Estimates for ideal, clean interfaces

ML-estimated r2SCAN+rVV10 gives Y(0001) on IrO2(101) (rutile structure) (remark: this method has passed no lab check, and failed one on pairs that react) an interfacial work of separation of 5.82 J/m².
ML-estimated r2SCAN+rVV10 predicts that Fm-3m YSb(100) on R-3m AgScO2(01-12) (remark: this method failed a lab check: work of separation) has an interfacial work of separation of 1.15 J/m².
ML-estimated r2SCAN+rVV10 gives WC-type ZrTe (10-10)/bcc Cr (110) an interfacial work of separation of 1.64 J/m².
ML-estimated r2SCAN+rVV10 gives cubic YZn (110)/rhombohedral Zr3O (0001) an interfacial work of separation of 2.88 J/m².